amorphous Se64Ta36 oxynitride with 37% N by an ML model of a learned potential => ρ_mass 5.2 g/cm^3
Sn2NiLa6S14 (P3) by ML-r2SCAN (remark: without LO-TO splitting) => ω_max(Γ) 385 1/cm
melt-quenched amorphous La17.8Ta12.3Si4.1O65.8 by ML-r2SCAN (remark: a learned potential made the glass) => predicted electronic gap counting tail states 4.1 eV
AgLi2SbTe2S2 (I-4), sulfur interstitial, in the growth that favours it most by ML-r²SCAN+rVV10 with HSE06 band edges (remark: further charges may be stable) => formation energy (EF = Eg/2) 1.3 eV